Formula, Theory, Remark, Conduction offset (film less substrate) [eV]
Cu2O (110) [Pn-3m]/YCuS2 (100) [Pnma] heterostructure, ML-r2SCAN+rVV10 with HSE06 band edges, -, -0.2
F-43m CdSe(110) on I4/mmm Sr2ZnN2(110), ML-r2SCAN+rVV10 with HSE06 band edges, -, -0.6
BaSnO3 (100) [Pm-3m]/Ba3As2O8 (0001) [R-3m] heterostructure, ML-r2SCAN+rVV10 with HSE06 band edges, -, -2.7
AcOCl (001) [P4/nmm]/Zn2SnO4 (010) [Imma] [spinel (110)] heterostructure, ML-r2SCAN+rVV10 with HSE06 band edges, -, 2.1
HfGeO4 (001) [I4_1/a]/PbZrO3 (100) [Pbam] heterostructure, ML-r2SCAN+rVV10 with HSE06 band edges, -, -0.1
"AlAs (110) [F-43m]/SiS2 (010) [Ibam] heterostructure, coincidence cell 2", ML-r2SCAN+rVV10 with HSE06 band edges, -, -0.6
ZnCl2 (100) [Pna2_1]/MgS (100) [Fm-3m] heterostructure, ML-r2SCAN+rVV10 with HSE06 band edges, -, 0.2
P63/mmc SrAgP(0001) on P-3m1 TiS2(0001), ML-r2SCAN+rVV10 with HSE06 band edges, -, 0.7
"Na2Te (111) [Fm-3m]/Ca2PI (10-14) [R-3m] heterostructure, coincidence cell 2", ML-r2SCAN+rVV10 with HSE06 band edges, -, -0.3
MgCl2 (0001) [P-3m1]/GeTe (111) [Fm-3m] heterostructure, ML-r2SCAN+rVV10 with HSE06 band edges, -, 2.1
"BaZrO3 (110) [Pm-3m]/SnTe (110) [Fm-3m] heterostructure, coincidence cell 2", ML-r2SCAN+rVV10 with HSE06 band edges, -, 0.9
BaTiO3 (110) [P4mm]/FeAs2 (101) [Pnnm] heterostructure, ML-r2SCAN+rVV10 with HSE06 band edges, -, -0.8
NaBr (100) [Fm-3m]/CaHI (001) [P4/nmm] heterostructure, ML-r2SCAN+rVV10 with HSE06 band edges, -, 1.1
F-43m AlP(100) on Fd-3m Ge(110), ML-r2SCAN+rVV10 with HSE06 band edges, -, -0.1
CaO (100) [Fm-3m]/HfSiO4 (100) [I4_1/amd] heterostructure, ML-r2SCAN+rVV10 with HSE06 band edges, -, -0.3
KZnF3 (110) [Pm-3m]/BAs (110) [F-43m] heterostructure, ML-r2SCAN+rVV10 with HSE06 band edges, -, 0.2
ZnP2 (001) [P4_32_12]/BaSnO3 (100) [Pm-3m] heterostructure, ML-r2SCAN+rVV10 with HSE06 band edges, -, 1.4
Fm-3m RbCl(100) on Pnma GeSe(001), ML-r2SCAN+rVV10 with HSE06 band edges, -, 2.5
Si2N2O (110) [Cmc2_1]/SrSb2O6 (11-20) [P-31m] heterostructure, ML-r2SCAN+rVV10 with HSE06 band edges, -, 3.4
I-42d CdGeAs2(110) on Pm-3m TlBr(110), ML-r2SCAN+rVV10 with HSE06 band edges, -, 0.0
R-3c GaF3(01-12) on P6322 BaAl2O4(0001), ML-r2SCAN+rVV10 with HSE06 band edges, -, -1.3
ZnSnP2 (110) [I-42d]/Cs2S3 (010) [Cmc2_1] heterostructure, ML-r2SCAN+rVV10 with HSE06 band edges, -, -0.6
RbLuO2 (0001) [R-3m]/SrS (100) [Fm-3m] heterostructure, ML-r2SCAN+rVV10 with HSE06 band edges, -, 4.3
MgAs4 (100) [P4_12_12]/InI (010) [Cmcm] heterostructure, ML-r2SCAN+rVV10 with HSE06 band edges, -, 0.0
CsH (110) [Fm-3m]/B6As (0001) [R-3m] heterostructure, ML-r2SCAN+rVV10 with HSE06 band edges, -, 0.1
Gd2Ti2O7 (110) [Fd-3m]/Ba3V2O8 (0001) [R-3m] heterostructure, ML-r2SCAN+rVV10 with HSE06 band edges, 4f levels left out, -0.7
MoS2 (0001) [R3m]/ZrO2 (100) [P4_2/nmc] heterostructure, ML-r2SCAN+rVV10 with HSE06 band edges, -, -3.1
La2Si2O7 (011) [P2_1/c]/Cu2ZnSiTe4 (001) [I-42m] heterostructure, ML-r2SCAN+rVV10 with HSE06 band edges, -, 3.3
La4Ti3O12 (0001) [R-3]/BaSnO3 (100) [Pm-3m] heterostructure, ML-r2SCAN+rVV10 with HSE06 band edges, -, 1.8
InGaN2 (010) [Pmc2_1] [wurtzite (10-10)]/BaSiO3 (001) [P2_12_12_1] heterostructure, ML-r2SCAN+rVV10 with HSE06 band edges, -, -2.6
InSb (110) [F-43m]/La2Hf2O7 (110) [Fd-3m] heterostructure, ML-r2SCAN+rVV10 with HSE06 band edges, -, -2.7
ZnCO3 (10-14) [R-3c]/CuGaS2 (110) [I-42d] heterostructure, ML-r2SCAN+rVV10 with HSE06 band edges, -, 0.9